Surrogate-model predictions

Calculations on P63/mmc Tm(10-11) on Fm-3m Al(111) with ML-predicted r2SCAN+rVV10 yield a work of separation per unit area of 2.52 J/m².
With ML-predicted r2SCAN+rVV10, we obtain for NaCl-type LaBi(100) grown on cubic Ba₃SnO(100) a work of separation per unit area of 0.93 J/m².